Estimated by a model fitted to DFT

* orthorhombic Pt₂Ge₃(100)/hexagonal BeO(101̄0) interface: ML-estimated r2SCAN+rVV10 (remark: this method failed a lab check: work of separation) work of separation 0.76 J/m²
* orthorhombic Ir₂Si(001)/cubic GaP(110) interface: ML-estimated r2SCAN+rVV10 (remark: this method failed a lab check: work of separation) work of separation 2.71 J/m²
* Pm-3m ErMg(110) on Ibam Ba2ZnSb2(011): ML-estimated r2SCAN+rVV10 (remark: this method failed a lab check: work of separation) work of separation 1.34 J/m²
* rhombohedral RbSmS₂(0001)/cubic ZrO₂(111) interface: ML-estimated r2SCAN+rVV10 work of separation 0.18 J/m²
* orthorhombic Nb₂C(100)/orthorhombic ZnSiN₂(100) interface: ML-estimated r2SCAN+rVV10 (remark: this method failed a lab check: work of separation) work of separation 3.41 J/m²
* Pm-3m Ti3InN(110) on I-42d ZnSnAs2(110): ML-estimated r2SCAN+rVV10 (remark: this method failed a lab check: work of separation) work of separation 3.09 J/m²
* tetragonal ZrO₂(001)/orthorhombic Ca₂Al₂O₅(110) interface: ML-estimated r2SCAN+rVV10 work of separation 1.51 J/m²
* tetragonal NbP(001)/cubic InSb(100) interface: ML-estimated r2SCAN+rVV10 (remark: this method failed a lab check: work of separation) work of separation 2.96 J/m²
* tetragonal TaNi₂(001)/cubic TbHg(110) interface: ML-estimated r2SCAN+rVV10 work of separation 3.26 J/m²
* cubic KI(100)/orthorhombic Sr₂Si(100) interface: ML-estimated r2SCAN+rVV10 work of separation 0.45 J/m²
* P63/mmc NiAs(10-11) on Pm-3m LaMg(110): ML-estimated r2SCAN+rVV10 work of separation 2.68 J/m²
* cubic RuAl(110)/hexagonal Er(0001) interface: ML-estimated r2SCAN+rVV10 work of separation 3.82 J/m²
* tetragonal ZrO₂(100)/orthorhombic Ge₂ON₂(110) interface: ML-estimated r2SCAN+rVV10 work of separation 2.26 J/m²
* Fm-3m KI(110) on P-4m2 AlGaAs2(100) [zincblende (110)]: ML-estimated r2SCAN+rVV10 work of separation 0.37 J/m²
* tetragonal Ti₄O₅(101)/hexagonal NiSb(101̄0) interface: ML-estimated r2SCAN+rVV10 work of separation 2.43 J/m²
* cubic NaI(100)/orthorhombic Te₂SO₇(010) interface: ML-estimated r2SCAN+rVV10 work of separation 0.17 J/m²